Estimated by a model fitted to DFT

## wurtzite GaN (P63mc), Cu on Ga's site next to interstitial Fe
surrogate HSE06 results
pairing energy for Cu(Ga)^{0} + Fe(i)^{2+} ⇌ (Cu(Ga)-Fe(i))^{2+} (> 0 is attractive): 2.02 eV

## alpha-quartz silicon(IV) oxide (P3221), I(O)–Cr(i) pair
estimated HSE06 results
pairing energy for I(O)^{0} + Cr(i)^{-} ⇌ (I(O)-Cr(i))^{-} (> 0 is attractive): 1.27 eV

## monoclinic InGaZnO4 (indium gallium zinc oxide) (P2/m), Te(O)–Vac(Zn) pair, alloy in an ordered configuration
surrogate HSE06 results
pairing energy for Te(O)^{0} + Vac(Zn)^{2-} ⇌ (Te(O)-Vac(Zn))^{2-} (> 0 is attractive): 1.36 eV

## β-gallium sesquioxide (C2/m), Fe(Ga)–Fe(Ga) pair
ML-predicted HSE06 results
pairing energy for Fe(Ga)^{0} + Fe(Ga)^{+} ⇌ (Fe(Ga)-Fe(Ga))^{+} (> 0 is attractive): 0.13 eV

## tetragonal strontium titanium trioxide (I4/mcm), Al(Ti)–Te(O) pair
ML-predicted HSE06 results
pairing energy for Al(Ti)^{0} + Te(O)^{6+} ⇌ (Al(Ti)-Te(O))^{6+} (> 0 is attractive): 1.31 eV

## α-Al2O3 (R-3c), P on Al's site next to Y on Al's site
ML-HSE06 results
pairing energy for neutral pair from neutral constituents (> 0 is attractive): 0.47 eV

## monoclinic zirconium(IV) oxide, Ba(Zr)–F(i) pair
ML-estimated HSE06 results
pairing energy for Ba(Zr)^{2-} + F(i)^{-} ⇌ (Ba(Zr)-F(i))^{3-} (> 0 is attractive): 0.47 eV

## beta-carborundum, Cl(C)–Co(i) pair
surrogate HSE06 results
pairing energy for Cl(C)^{+} + Co(i)^{+} + e⁻ ⇌ (Cl(C)-Co(i))^{+} (> 0 is attractive): 0.14 eV

## HfO2 (Pca21), vacancy of Hf next to interstitial Li
surrogate HSE06 results
pairing energy for Vac(Hf)^{-} + Li(i)^{+} ⇌ (Vac(Hf)-Li(i))^{0} (> 0 is attractive): 2.03 eV

## Si (elemental silicon), Ga(Si)–Pd(Si) pair
ML-predicted HSE06 results
pairing energy for E_F at midgap (> 0 is attractive): 0.59 eV

## 2H-moly disulfide, Cl(S)–Y(Mo) pair
ML-estimated HSE06 results
pairing energy for Cl(S)^{+} + Y(Mo)^{-} ⇌ (Cl(S)-Y(Mo))^{0} (> 0 is attractive): 1.01 eV

## Ge (germanium), Mn(i)–N(i) pair
ML-estimated HSE06 results
pairing energy for Mn(i)^{+} + N(i)^{0} ⇌ (Mn(i)-N(i))^{+} (> 0 is attractive): 1.65 eV